Values estimated by a neural network:

We ran ML-r²SCAN on SrZnSi$_3$O$_8$ [No. 13] and found that its electron polaron mass is 0.86 m_e. We ran ML-r²SCAN on Ba$_6$Bi$_2$W$_3$O$_{18}$ (barium bismuth tungsten oxide) [No. 166] (300 K) and found that its lattice thermal conductivity in 100 nm grains is 1.09 W/(m K).